Neural-network predictions for real and hypothetical materials (not calculations)

When P2$_1$/m zirconium triselenide (001) with a Pm$\bar{3}$m VTc (111) overlayer is calculated with ML-r2SCAN+rVV10 with HSE06 band edges (remark: this method failed a lab check), the n-type Schottky barrier is 0.00 eV. When Hf2YTi2N5 (I4/mmm) is calculated with ML-DFT-r2SCAN, the shear modulus is 165 GPa.